- As23Sb3S63Se11 glass: an ML model of a learned potential density ρ 2.97 g/cm³
- As41Sb16Se43 glass: an ML model of a learned potential density ρ 4.66 g/cm³
- amorphous Si52La27Al21 oxide: an ML model of a learned potential density ρ 3.57 g/cm³
- amorphous Si27As4Te42S27: an ML model of a learned potential density ρ 3.44 g/cm³
- amorphous Sb36Y32Ta22Ti10 oxide: an ML model of a learned potential density ρ 5.35 g/cm³
- Ta0.68Al0.32O1.182N0.665 glass: an ML model of a learned potential density ρ 6.09 g/cm³
- 78SiO2-22MgO glass (mol%): an ML model of a learned potential density ρ 2.31 g/cm³
- amorphous Si59Y21Al20 oxide: an ML model of a learned potential density ρ 2.95 g/cm³
- amorphous Mg38Sc28Ni27Ti7 oxide: an ML model of a learned potential density ρ 3.66 g/cm³
- amorphous Si57Y43 oxide: an ML model of a learned potential density ρ 3.59 g/cm³
- 50.4Al2O3-36.1MgO-13.5SiO2 glass (mol%): an ML model of a learned potential density ρ 2.82 g/cm³
- Si0.72Al0.25Ti0.03O0.957N0.612 glass: an ML model of a learned potential density ρ 2.72 g/cm³